Estimated by a model fitted to DFT

[estimated r2SCAN+rVV10] Pb (111) on top of TaN (10−11) (ε-TaN type) (remark: this method has passed no lab check, and failed one on pairs that react): interfacial cleavage energy = 1.5 J/m²
[estimated r2SCAN+rVV10] Pm-3m TiRu(111) on R-3m CaUO4(01-12) (remark: this method failed a lab check: work of separation): work of separation (WoS) = 2.5 J/m²
[estimated r2SCAN+rVV10] NbAu2 (11-20) deposited on Ni3S2 (10-11): work of separation (WoS) = 2.3 J/m²
[estimated r2SCAN+rVV10] SrMoO4 (001) deposited on ZrS3 (001): work of separation (WoS) = 0.3 J/m²
[estimated r2SCAN+rVV10] Fm-3m CoSi2(111) on I41/amd ScPO4(100) (remark: this method failed a lab check: work of separation): work of separation (WoS) = 0.6 J/m²
[estimated r2SCAN+rVV10] TiSb2 (110) deposited on WC (11-20): work of separation (WoS) = 3.4 J/m²
[estimated r2SCAN+rVV10] CdTe (110) deposited on HoNiSb (110): work of separation (WoS) = 1.5 J/m²
[estimated r2SCAN+rVV10] NaCl (100) deposited on ScPdSb (100): work of separation (WoS) = 0.4 J/m²
[estimated r2SCAN+rVV10] KErTe2 (10-11) deposited on monoclinic HfO2 (10-1): work of separation (WoS) = 0.9 J/m²
[estimated r2SCAN+rVV10] NaInSe2 (10-11) deposited on TlBiS2 (0001): work of separation (WoS) = 0.5 J/m²
[estimated r2SCAN+rVV10] TiSe2 (0001) deposited on Mo5Si3 (101): work of separation (WoS) = 1.8 J/m²
[estimated r2SCAN+rVV10] RuB2 (001) deposited on TaSb2 (001): work of separation (WoS) = 3.8 J/m²
[estimated r2SCAN+rVV10] Sn (100) deposited on Si (100) (remark: this method failed a lab check: work of separation): work of separation (WoS) = 1.5 J/m²
[estimated r2SCAN+rVV10] Ti2AlN (0001) deposited on Ga4GeO8 (001) (remark: this method failed a lab check: work of separation): work of separation (WoS) = 4.2 J/m²
[estimated r2SCAN+rVV10] HfB2 (0001) deposited on SnSe (100) [Pnma] (remark: this method failed a lab check: work of separation): work of separation (WoS) = 2.5 J/m²
[estimated r2SCAN+rVV10] NiS (10-11) deposited on Co2MnSn (100): work of separation (WoS) = 3.1 J/m²
[estimated r2SCAN+rVV10] Al (001) on top of Ta-terminated 211 MAX-type Ta2AlC (0001) (remark: this method has passed no lab check, and failed one on pairs that react): interfacial cleavage energy = 4.3 J/m²
[estimated r2SCAN+rVV10] TiTc (110) deposited on NbP (001): work of separation (WoS) = 4.5 J/m²
[estimated r2SCAN+rVV10] KAuO2 (010) deposited on cubic SrZrO3 (100): work of separation (WoS) = 0.5 J/m²
[estimated r2SCAN+rVV10] V3S (101) deposited on Cu3Sn (001): work of separation (WoS) = 2.4 J/m²
[estimated r2SCAN+rVV10] SrNbO3 (010) deposited on Ni3Sn4 (100): work of separation (WoS) = 2.1 J/m²
[estimated r2SCAN+rVV10] Pb (100) deposited on AlP (110) (remark: this method failed a lab check: work of separation): work of separation (WoS) = 0.7 J/m²
[estimated r2SCAN+rVV10] Fd-3m ZrMo2(100) on P42/nmc HfO2(001) (remark: this method failed a lab check: work of separation): work of separation (WoS) = 2 J/m²
[estimated r2SCAN+rVV10] WN (10-10) deposited on PdP2O6 (010) (remark: this method failed a lab check: work of separation): work of separation (WoS) = 0.9 J/m²
[estimated r2SCAN+rVV10] F-43m AlSb(111)B on P63/mmc LiNbO2(0001): work of separation (WoS) = 1 J/m²
[estimated r2SCAN+rVV10] Ni3Ge (111) deposited on Cu (100): work of separation (WoS) = 3.4 J/m²
[estimated r2SCAN+rVV10] Cmcm ScSi(010) on I4/mmm TiH2(101): work of separation (WoS) = 1.7 J/m²
[estimated r2SCAN+rVV10] ZnGa2Te4 (001) deposited on ZnAl2O4 (100): work of separation (WoS) = 1.2 J/m²
[estimated r2SCAN+rVV10] WN (0001) deposited on rhombohedral GeTe (11-20) (remark: this method failed a lab check: work of separation): work of separation (WoS) = 2.4 J/m²
[estimated r2SCAN+rVV10] Hf3Si2 (100) deposited on Na3As (10-10) (remark: this method failed a lab check: work of separation): work of separation (WoS) = 1.6 J/m²
[estimated r2SCAN+rVV10] V5Si3 (100) deposited on TaMoN (001): work of separation (WoS) = 2.8 J/m²
[estimated r2SCAN+rVV10] GeSb2Te4 (0001) deposited on ε-GaSe (0001): work of separation (WoS) = 0.2 J/m²